## Co(Sn) alloy at 600 K
ML-r2SCAN results
free energy of segregation to grain boundaries: -0.65 eV

## Ni(Cd) alloy at 700 K
ML-r2SCAN results
free energy of segregation to grain boundaries: -0.72 eV

## Cu(Te) alloy at 650 K
ML-r2SCAN results
free energy of segregation to grain boundaries: -0.94 eV

## Ti(Ru) alloy at 400 K
ML-r2SCAN results
free energy of segregation to grain boundaries: -0.53 eV

## Cu(Re) alloy at 850 K
ML-r2SCAN results
free energy of segregation to grain boundaries: -0.26 eV

## Pd in Co at 550 K
ML-r2SCAN results
free energy of segregation to grain boundaries: -0.31 eV

## Ag(O) alloy at 900 K
ML-r2SCAN results
free energy of segregation to grain boundaries: -0.32 eV

## W(Ta) alloy at 550 K
ML-r2SCAN results
free energy of segregation to grain boundaries: -0.22 eV

## Ru(N) alloy at 850 K
ML-r2SCAN results
free energy of segregation to grain boundaries: -1.09 eV

## Ti(Re) alloy at 800 K
ML-r2SCAN results
free energy of segregation to grain boundaries: -0.44 eV

## Co(Ge) alloy at 800 K
ML-r2SCAN results
free energy of segregation to grain boundaries: -0.32 eV

## Y in Ag at 600 K
ML-r2SCAN results
free energy of segregation to grain boundaries: -0.40 eV

## Ag(O) alloy at 400 K
ML-r2SCAN results
free energy of segregation to grain boundaries: -0.42 eV

## Ba in Ag at 600 K
ML-r2SCAN results
free energy of segregation to grain boundaries: -1.36 eV

## Pd(Ta) alloy at 550 K
ML-r2SCAN results
free energy of segregation to grain boundaries: -0.05 eV

## Co(Rh) alloy at 600 K
ML-r2SCAN results
free energy of segregation to grain boundaries: -0.23 eV